ML-r²SCAN predicts that SrMg2CoP2IO13 (space group P2_1/c, no. 14) has an ε_s of 9.0.
ML-r²SCAN and r²SCAN+rVV10 gives BaZnSnSe4 (space group P4/nbm, no. 125) an ε_s of 9.6.
ML-r²SCAN+U and HSE06 predicts that AgFe2F8 (space group C2/m, no. 12) has an ε_s of 8.6.
ML-r²SCAN+U and HSE06 gives ZrNiF6 (space group Fm-3m, no. 225) an ε_s of 5.42.
ML-r²SCAN predicts that Li4P4O8N4H4·4H2O (space group P-1, no. 2) has an ε_s of 4.83.
ML-r²SCAN gives Rb3AuGe4 (space group Pca2_1, no. 29) an ε_s of 11.8.
ML-r²SCAN predicts that MgCa2ZnO4 (space group Imma, no. 74) has an ε_s of 24.4.
ML-r²SCAN+D4 predicts that C16H14N2O3S2 (space group P-1, no. 2) has an ε_s of 4.27.
ML-HSE06 predicts that Mn14V3Cr8Sb7O48 (space group Pm, no. 6) has an ε_s of 15.2.
ML-HSE06 gives LaGaO3 (space group P6_3/mmc, no. 194) an ε_s of 29.7.
ML-r²SCAN+U and HSE06 gives BaCaBiVO5 (space group C2, no. 5) an ε_s of 19.2.
ML-r²SCAN+U predicts that K3Li2Cu3Ti4O12 (space group Cmcm) has an ε_s of 17.9.
ML-HSEsol gives Ba2AsBr (space group R-3m) an ε_s of 14.1.
ML-r²SCANh predicts that Sr3CaNb2Al6O18 (space group P-1, no. 2) has an ε_s of 10.3.
ML-r²SCAN gives MnH2S2 (space group C2/m, no. 12) an ε_s of 12.0.
ML-HSEsol predicts that Ag3CuS2 (space group Pnnm, no. 58) has an ε_s of 14.6.
ML-r²SCAN predicts that Na3Li3Re2O10 (space group P-1, no. 2) has an ε_s of 8.6.
ML-r²SCAN and r²SCAN+rVV10 predicts that InSb2O4Cl (space group C2/m, no. 12) has an ε_s of 20.7.
ML-r²SCAN predicts that LiYMgWN4 (space group Pc) has an ε_s of 10.9.
ML-HSE06 gives Ca3Al3NbSn2O14 (space group P321) an ε_s of 22.0.
ML-r²SCAN+U and HSE06 predicts that InPbMoO6 (space group P4_2nm, no. 102) has an ε_s of 29.5.
ML-r²SCAN gives RuAs4 (space group C2/m, no. 12) an ε_s of 24.4.
ML-HSE06 predicts that RbBF4 (space group Pnma, no. 62) has an ε_s of 5.07.
ML-r²SCAN predicts that In2GaAg3Sb2O9 (space group P1, no. 1) has an ε_s of 14.2.